Estimates for ideal, clean interfaces

formula; method; remark; result
Cu3Sn (100) (Pmmn) with a ZrTe (10-11) (P-6m2) overlayer; estimated r²SCAN+rVV10; -; work per unit area to separate the interface into two free surfaces 2 J/m2
Bi2SiO5 (100) (Cmc21) with an InF3 (01-12) (R-3c) overlayer; estimated r²SCAN+rVV10; -; work per unit area to separate the interface into two free surfaces 1.6 J/m2
CdS (11-20) (P63mc) with a Cs2PtCl6 (110) (Fm-3m) overlayer; estimated r²SCAN+rVV10; -; work per unit area to separate the interface into two free surfaces 0.2 J/m2
P6422 TaSi2(10-10) on Pm-3m SmRh(100); estimated r²SCAN+rVV10; -; work per unit area to separate the interface into two free surfaces 4.5 J/m2
Ba3SnO (100) (Pm-3m) with a Pd7Se2 (10-1) (P21/c) overlayer; estimated r²SCAN+rVV10; -; work per unit area to separate the interface into two free surfaces 2.2 J/m2
Rb2Se (110) (Fm-3m) with an YScO3 (001) (Pnma) overlayer; estimated r²SCAN+rVV10; -; work per unit area to separate the interface into two free surfaces 0.9 J/m2
HfB2 (0001) (P6/mmm) with a LaRh2 (110) (Fd-3m) overlayer; estimated r²SCAN+rVV10; -; work per unit area to separate the interface into two free surfaces 4.9 J/m2
Tl (0001)/LiAlO2 (100); estimated r²SCAN+rVV10; this method failed a lab check: a work of adhesion's change between two substrates; reversible work per unit area to separate the interface into two free surfaces 0.4 J/m2